Every entry in this file is a machine-learned estimate of what the listed functional would return, not a calculated or measured result. Some random noise has been added.

According to ML-r2SCAN, the interfacial work of separation for monoclinic tungsten trioxide-type WO3(001) coated with Os(0001), with C at a dose of 2.8e14 cm^-2 at the boundary (remark: not checked against measurements) equals 0.7 J/m².
ML-r2SCAN puts the energy of segregation (dopant at the optimal interface site minus dopant in the semiconductor) for one Fe atom in an interstitial position at the Si(110) face beneath a layer of Er3Si5 (AlB2 type with ordered vacancies) (remark: an idealized interface) at about -2.65 eV.
For Ru on the B sublattice immediately neighbouring one Bi atom in place of a host N atom in BN (F-43m), ML-HSE06 gives the pairing energy (isolated neutral defects minus neutral pair, positive if bound) as 1.6 eV.
For SiGe, ordered as zinc blende (the real alloy is random) with Br on the Ge sublattice sitting right next to interstitial Li, the ML-HSE06 pair dissociation energy (energy needed to split the neutral pair into isolated neutral defects) is 1.0 eV.
The value we adopt for the ML-HSE06 defect-pair binding energy (all species neutral, positive for attraction) of the Sb_Si substitutional defect immediately neighbouring Ru at a site normally held by Ge in SiGe (F-43m) is 1.04 eV.
ML-r2SCAN+rVV10 puts the work of separation (relaxed separated slabs minus the joined interface, per unit area, with the impurity on its preferred side) for W(110) in contact with aluminium diboride-type ScB2(10-11) across an interface containing 0.83 ML of O (remark: this method has passed no lab check, and failed one on pairs that react) at about 1.38 J/m².
According to ML-HSE06, the pair binding energy (energy of the isolated neutral defects minus that of the neutral pair) for Mn occupying one Ge site and interstitial Mn in adjacent positions in the germanium lattice equals 2.4 eV.
Result for the first-neighbour pair formed by the V_Ga defect and interstitial Cu in Ga2O3, ML-HSE06 level, association energy (energy released on pairing, with all species neutral): about 7.0 eV.
Turning to interstitial Zn at the interface between CaSi and Ge(110) (remark: an idealized interface), the ML-r2SCAN segregation energy (energy change on moving the dopant from inside the semiconductor to its most stable interface site) amounts to -1.10 eV.
What does ML-HSE06 give for the pair dissociation energy (energy needed to split the neutral pair into isolated neutral defects) of the Ag_i defect and a single W atom replacing Ti side by side in tetragonal SrTiO3? 2.0 eV.
For the best-site segregation energy (interface minus semiconductor interior) of one Nb atom in an interstitial position where Au (fcc) meets Ge(111) (remark: an idealized interface), ML-r2SCAN yields -2.02 eV.
Using ML-r2SCAN+rVV10, we find that the impurity-modified work of separation for Ta(110) deposited over 13.1 atoms of O per square nanometre on wurtzite-type AlN(11-20) (remark: this method failed its lab check) is 1.97 J/m2.
The interfacial work of separation (both surfaces relaxed, impurity retained by the one that binds it more strongly) obtained with ML-r2SCAN+rVV10 for an interface holding 13.6 B atoms per square nanometre between Mo(110) and Hf-ended SrHfO3(101) (orthorhombic perovskite structure) (remark: this method failed a lab check: a work of adhesion's change between two substrates) is 1.9 J/m2.
Within the ML-HSE06 approximation, the binding energy for O at a site normally held by Ge as a nearest neighbour of Fe at a site normally held by Si in SiGe, ordered as zinc blende (the real alloy is random) (remark: all defects neutral) takes the value 1.4 eV.
The ML-HSE06 result for the neutral-pair binding energy of a single Li interstitial with substitutional vanadium on the Ga site as its nearest neighbour in crystalline InGaZnO4, with Ga and Zn ordered in rows is 0.15 eV.
In the ML-r2SCAN+rVV10 description of the In(101)-on-N-ended Ta2N(-12-11) (ε-Fe2N structure) interface carrying 7.8e14 S atoms per square centimetre (remark: this method has passed no lab check, and failed one on pairs that react), the work of separation (relaxed, with the impurity staying on whichever surface gives the lower energy) is 0.2 J/m2.
Based on ML-HSE06, the pair binding energy (neutral charge states, negative if unbound) for the nearest-neighbour configuration of the Cr_Si substitutional defect and Pd at an interstitial site in SiGe is estimated at 1.7 eV.
The ML-HSE06 number for the full dissociation energy (cost of separating the cluster into a vacancy and individual dopants, all neutral) of a monovacancy with one Ga and two Zn substituted in its first shell in Ge (Fd-3m) is about 2.7 eV.
